# Values estimated by a neural network (not calculations)

With ML-r2SCAN+rVV10, we obtain for PbTlKF4 in I4mm an electron band mass of 0.72 mₑ. With ML-r2SCAN with HSE06's shift, we obtain for amorphous Sb8As58S34 (remark: a learned potential made the glass; this method failed a lab check) an estimated Tauc-plot optical bandgap of 1.23 eV. Calculations on KMoBr6 in C2/c with ML-hybrid DFT (HSE06) yield an estimated band gap of 0.73 eV. With ML-r2SCAN+rVV10, we obtain for As0.38In0.29S0.21Ga0.12 glass (remark: a learned potential made the glass) an elastic modulus of 48.0 GPa. With ML-r2SCAN+rVV10 with HSE06 band edges, we obtain for a Si-on-Se antisite defect (SiSe) in Sn8Si4TeSe5S10 in P1 (at the chemical potential limit most favorable to the defect) (remark: further charges may be stable) a formation energy with the Fermi level at midgap of 2.50 eV. Calculations on the (11-22) surface plane of Zr5Ge3N in P6_3/mcm with ML-DFT (r2SCAN) yield an O adsorption energy (r2SCAN) of -3.04 eV. Calculations on S vacancy in Ag3TaS4 in P-43m with ML-hybrid DFT (HSE06) (remark: further charges may be stable) yield a (+1/0) thermodynamic transition level above the valence band edge of 0.01 eV. With ML-r2SCAN+rVV10 with HSE06 band edges, we obtain for Ia-3 In2O3(100) on I-42d CuGaS2(110) a valence band offset Ev(In2O3) − Ev(CuGaS2) of -1.94 eV. With ML-r2SCAN with HSE06 band edges, we obtain for an YAu contact to Ge(001) (remark: this method failed a lab check) an n-type barrier height of 0.22 eV. With ML-r2SCAN+rVV10 with HSE06 band edges, we obtain for a Te-on-Zn antisite defect (TeZn) in ZnTe in F-43m (remark: further charges may be stable) an acceptor ionization energy (0/-1) of 1.41 eV. With ML-HSE06+SOC, we obtain for the AlAs/AlxGa1−xAs (x = 0.5) heterojunction on InP(001) (remark: this method failed a lab check) a valence band offset Ev(AlAs) − Ev(Al0.5Ga0.5As) of -0.30 eV. With ML-r2SCAN+rVV10, we obtain for Pb0.76Si0.24O1.24 glass (remark: a learned potential made the glass) a ρ of 7.20 g/cm³. Calculations on the (010) surface plane of Cd2Cl3F13 in P-1 with ML-DFT (r2SCAN) yield an ionization potential of 8.61 eV. Calculations on Se-site Br (BrSe) in YSbSe3 in P2_1/m (at the chemical potential limit most favorable to the defect) with ML-r2SCAN+rVV10 with HSE06 band edges (remark: further charges may be stable) yield a formation energy with the Fermi level at midgap of 0.55 eV. Calculations on TiBi2Te5 in Cm with ML-r2SCAN+rVV10, without spin-orbit coupling, over all directions yield an electron band mass of 0.68 mₑ. Calculations on the a-Y0.6Mg0.4O0.79N0.34/GaN heterojunction with ML-r2SCAN with hybrid band edges (remark: a learned potential made the glass; this method failed a lab check) yield a conduction-edge offset (barrier for electrons) of 0.65 eV. Calculations on a Sb vacancy (VSb) in GaSb in P6_3mc with ML-DD-RSH-CAM (remark: further charges may be stable) yield a (+1/0) thermodynamic transition level above the valence band edge of 0.32 eV. Calculations on PdSn4In3 in P2/m with ML-r2SCAN, quasi-harmonic to first order yield a r²SCAN orientation-averaged coefficient of linear thermal expansion at room temperature of 18.7 ppm/K. With ML-hybrid DFT (HSE06), we obtain for Ag40ZrSi7O32 in Cm an estimated band gap of 1.28 eV. With ML-DFT (r2SCAN), we obtain for Lu9Si2Rh3O22 in P-1 (at a temperature of 300 K) a lattice thermal conductivity without isotope scattering of 2.70 W/(m·K). With ML-DFT (r2SCAN), we obtain for Nb11N14 in R3 a plasma frequency of 2.25 eV. Calculations on Ni9Ba2B in I4/mmm with ML-DFT (r2SCAN) yield an estimated band gap of 0.00 eV. Calculations on a-Al2O3 with a Re3Ir overlayer with ML-DFT (r2SCAN) (remark: a learned potential made the glass; this method failed a lab check) yield an eWF of 4.50 eV. With an ML model of a learned potential, we obtain for amorphous S60Al36Sc4 oxynitride with 35% N a ρ of 3.16 g/cm³. With ML-r2SCAN+rVV10, we obtain for the single-layer PdS2/Y(10-10) interface an unrelaxed W_sep of 6.54 J/m². With ML-r2SCAN+rVV10, we obtain for HgGdCsSe3 in Cmcm (at a temperature of 300 K) a lattice thermal conductivity without isotope scattering of 0.93 W/(m·K). Calculations on the (110) surface of Lu2ReC2 in Pnma with ML-DFT (r2SCAN) yield an E_surf of 1.87 J/m². Calculations on a neutral Ca vacancy (VCa) in NiCa3C4 in C2/m (in the calcium-rich limit) with ML-DFT (r2SCAN) yield an E_form of 2.34 eV. Calculations on the (2-1-12) surface plane of Hf6OBr2 in P-31m with ML-DFT (r2SCAN) yield a workfunction of 3.58 eV. With ML-r2SCAN+rVV10 with HSE06 band edges, we obtain for P-43m Cu3TaS4(100) on Imma MgB7(010) a valence band offset Ev(Cu3TaS4) − Ev(MgB7) of -0.95 eV. With ML-hybrid DFT (HSE06), we obtain for Si0.98Sc0.02O1.99 glass (remark: a learned potential made the glass) an estimated band gap including tail states of 6.26 eV. With ML-DFT (r2SCAN), we obtain for Ga26NbAs27 in F-43m a modulus of rigidity of 43.4 GPa.